Estimates, from a fitted model

For each compound: ML-estimated stiffness coefficient C12 [GPa]; ML-estimated bulk modulus B [gigapascals]; ML-estimated room-temperature thermal conductivity [W/(m K)]
Pt0.8Rh0.2 is 223 265 54
Ti0.06V0.94 (space group Im-3m) is 123 162 19.9
Cu2VLuO2 is 96 132 3.18
RbRu2IBr6 is 9.9 12.8 0.61
Sn7Lu3 (space group Im-3m) is 47.8 66 20.8
MoC is 225 351 130
AgRb2SbCl6 is 19.4 24.8 0.460
La0.9Tb0.1 is 20.8 28.6 8.8
AlCeH4 is 20.0 54 3.17
Mg2K3H7 is 17.2 28.6 4.71
Zr2Ge3O10 is 174 227 8.5
Au0.7812Pd0.0868Si2 is 99 122 16.8
TbSCl (space group P4/nmm) is 40.1 65 1.55
TmNi0.7Cu0.3 is 65 81 23.1
Ca0.081Mg0.069Al1.9Zn0.0877Fe2.8373Si3O12 is 112 179 4.27
PdZn2 is 88 119 83
Fe7Se6 is 33.8 40.2 2.80
RuGaSm is 77 100 9.8
SnW5Ge2 is 171 238 8.7
PrZn9N7 is 100 143 4.15
Ga3Pr2N5 is 100 159 5.2
Pm2Se0.2O2.8 is 104 136 3.43
Co0.7Mn0.3 (space group Fm-3m) is 147 156 57
ordered K0.5Cs0.5Br is 6.6 14.2 1.22